We used a machine-learned model to estimate what the named method would give for every value below; these are not calculations or measurements. Some random noise has been added.

With exchange and correlation described by ML-HSE06, the neutral complex binding energy for the 1NN complex of a single H atom replacing O with the Zr_i defect in GeO2 (P42/mnm) is 1.9 eV.
The ML-HSE06 result for the association energy (energy released on pairing, with all species neutral) of the nearest-neighbour configuration of Bi on the O sublattice and a single Zn atom replacing Al in α-Al2O3 is about 2.6 eV.
Within ML-r2SCAN, the segregation energy for an extra Zr atom between lattice sites at the interface of Si(001) with an overlayer of Nb3Rh (relaxed from COD 1538197) (remark: an idealized interface) comes to -2.3 eV.
Result for Ge (Fd-3m) with the Pd interstitial sitting right next to a substitutional Pd atom (remark: all defects neutral), ML-HSE06 level, defect-defect binding energy: about 1.40 eV.
With the ML-r2SCAN functional, the segregation energy per dopant atom for interstitial C at the interface of Mg on Si(111) (remark: an idealized interface) works out to -1.8 eV.
[ML-r2SCAN] The bulk-to-interface segregation energy for interstitial Sc at the interface of CuGa2 on Si(111) (remark: an idealized interface) is -2.17 eV.
The entry for the Ta-on-Si substitution as a nearest neighbour of the S interstitial in SiGe, ordered as zinc blende (the real alloy is random) (remark: all defects neutral) records the ML-HSE06 binding energy as 2.51 eV.
Density functional theory with ML-HSE06 puts the pair stabilization energy (energy saved by combining two neutral defects into a neutral complex) for the 1NN complex of Se on the O sublattice with the N interstitial in α-Al2O3 at -0.06 eV.
Turning to Pd(001) on CdF2(111) (fluorite structure) with a sheet density of 4.8e14 C atoms per cm² where the two meet (remark: this method failed a lab check: a work of adhesion's change between two substrates), the ML-r2SCAN+rVV10 relaxed work of separation (impurity left on the energetically preferred surface) amounts to 0.8 J/m².
For reference, the ML-HSE06 total binding energy for the SSbV complex in Si (Fd-3m) (remark: all defects neutral) is about 4.65 eV.
